Surrogate-model predictions

| compound | functional | remark | result |
|---|---|---|---|
| film of NiS (02-21) [R3m] on CoPt (001) [P4/mmm] | estimated r²SCAN+rVV10 | - | work of interfacial separation 3.3 J m-2 |
| Pna21 BiInO3(110) on F-43m TiPtGe(100) | estimated r²SCAN+rVV10 | - | work of interfacial separation 1.67 J m-2 |
| film of W (110) [Im-3m] on ScPt3 (100) [Pm-3m] | estimated r²SCAN+rVV10 | - | work of interfacial separation 5.15 J m-2 |
| CuZn (110) on a LiAlO2 (100) substrate | estimated r²SCAN+rVV10 | this method failed a lab check: a work of adhesion's change between two substrates | work of separation (WoS) 0.52 J m-2 |
| film of Na (110) [Im-3m] on AlInAs2 (100) [P-4m2] [zincblende (110)] | estimated r²SCAN+rVV10 | this method failed a lab check: work of separation | work of interfacial separation 1.04 J m-2 |
| film of Y2BiO2 (101) [I4/mmm] on TiSi (110) [Pnma] | estimated r²SCAN+rVV10 | - | work of interfacial separation 1.34 J m-2 |
| film of AcH2 (111) [Fm-3m] on AuSn (10-11) [P6_3/mmc] | estimated r²SCAN+rVV10 | - | work of interfacial separation 1.67 J m-2 |
| film of Ba3SnO (110) [Pm-3m] on LaRh2 (110) [Fd-3m] | estimated r²SCAN+rVV10 | - | work of interfacial separation 1.84 J m-2 |
| C2/m Hf2Te(100) on R-3m NaLuS2(0001) | estimated r²SCAN+rVV10 | this method failed a lab check: work of separation | work of interfacial separation 0.5 J m-2 |
| film of Co (111) [Fm-3m] on Cu2ZnGeS4 (110) [I-42m] | estimated r²SCAN+rVV10 | this method failed a lab check: work of separation | work of interfacial separation 1.34 J m-2 |
| film of Bi2Ir2O7 (110) [Fd-3m] on Sr2SnS4 (010) [Ama2] | estimated r²SCAN+rVV10 | this method failed a lab check: work of separation | work of interfacial separation 1.31 J m-2 |
| Be (0001) on a graphite-structured C (0001) substrate | estimated r²SCAN+rVV10 | this method failed its lab check | work of separation (WoS) 0.34 J m-2 |
| R-3c Ni3C(11-23) on Pm-3m HoTl(110) | estimated r²SCAN+rVV10 | - | work of interfacial separation 3.33 J m-2 |
| Fm-3m YH2(111) on Pnnm PtO2(100) | estimated r²SCAN+rVV10 | this method failed a lab check: work of separation | work of interfacial separation 4.81 J m-2 |
| film of MgPdF6 (01-12) [R-3] on MgV2O6 (001) [C2/m] | estimated r²SCAN+rVV10 | - | work of interfacial separation 0.41 J m-2 |
| film of TmAu (110) [Pm-3m] on ZnGa2O4 (110) [Fd-3m] | estimated r²SCAN+rVV10 | this method failed a lab check: work of separation | work of interfacial separation 2.54 J m-2 |